formula	symmetry	system	theory	remark	result
Imm2 SrSi6N8(110) on Fmmm Cs2P3(111)	-	-	ML-r2SCAN+rVV10	this method failed a lab check	work of separation 0.78 J/m²
Im-3m Mo(110) on P21/m HfS3(001)	-	-	ML-r2SCAN+rVV10	this method failed a lab check	work of separation 2.62 J/m²
Tb	No. 194	dilute limit of Fe doping	ML-r2SCAN	-	heat of solution from its element 1.20 eV
BaGdCo₂O₅	No. 123	-	ML-r2SCAN+U	-	formation energy -2.34 eV/atom
Zr₃In₅Fe₄Ge₇	No. 12	(111) surface	ML-r2SCAN	-	adsorption energy of O by r2SCAN -1.00 eV
Sr₃In₂P₄	No. 58	substitutional C impurity at the P site	ML-HSE06	further charges may be stable	transition level above valence band (0/-1) 0.39 eV
MnFeCu6H12	P21/c	-	ML-r2SCAN	-	shear modulus 34.9 GPa
Ti₃Rh₄Zn	No. 166	Rh interstitial migration, path: the easiest	ML-r2SCAN on a learned potential's paths	-	migration barrier 0.27 eV